Machine-learning estimates, not calculations

Cmcm TaB(010) on Fm-3m CoSi2(111) / estimated r2SCAN+rVV10 / interfacial work of separation: 4.76 J m⁻²
Nb₅Si₃(100)/CaO(100) interface / estimated r2SCAN+rVV10 (remark: this method failed a lab check: work of separation) / interfacial work of separation: 1.39 J m⁻²
F-43m ZnSe(100) on I4/mmm K2MgH4(001) / estimated r2SCAN+rVV10 / interfacial work of separation: 0.76 J m⁻²
Ti₃AlC(110)/cubic CdSe(110) interface / estimated r2SCAN+rVV10 (remark: this method failed a lab check: work of separation) / interfacial work of separation: 2.65 J m⁻²
B₆P(10-11)/PtS(101) interface / estimated r2SCAN+rVV10 / interfacial work of separation: 2.05 J m⁻²
TbTe(100)/FeRh(100) interface / estimated r2SCAN+rVV10 / interfacial work of separation: 2.5 J m⁻²
Ca(111)/Cu(100) interface / estimated r2SCAN+rVV10 / interfacial work of separation: 2.14 J m⁻²
P-3m1 Ti2O(01-11) on P63mc MoN(10-10) / estimated r2SCAN+rVV10 / interfacial work of separation: 4.14 J m⁻²
Bi₂GeTe₄(0001)/PbTi₃O₇(100) interface / estimated r2SCAN+rVV10 / interfacial work of separation: 0.28 J m⁻²
Ta₂C(10-10)/SrHBr(001) interface / estimated r2SCAN+rVV10 (remark: this method failed a lab check: work of separation) / interfacial work of separation: 0.8 J m⁻²
Ti₃AlN(111)/PdSi(011) interface / estimated r2SCAN+rVV10 / interfacial work of separation: 3.3 J m⁻²
MgCu₂(100)/K₂Te(110) interface / estimated r2SCAN+rVV10 (remark: this method failed a lab check: work of separation) / interfacial work of separation: 0.79 J m⁻²
Cu(100)/SrY₂O₄(001) interface / estimated r2SCAN+rVV10 (remark: this method failed a lab check: work of separation) / interfacial work of separation: 1.26 J m⁻²
CdTe(100)/SrS(100) interface / estimated r2SCAN+rVV10 / interfacial work of separation: 0.43 J m⁻²
TiTc(110)/MgO(100) interface / estimated r2SCAN+rVV10 (remark: this method failed a lab check: work of separation) / interfacial work of separation: 0.87 J m⁻²
Pm-3m VRh3(100) on P2/c YTaO4(001) / estimated r2SCAN+rVV10 (remark: this method failed a lab check: work of separation) / interfacial work of separation: 2.4 J m⁻²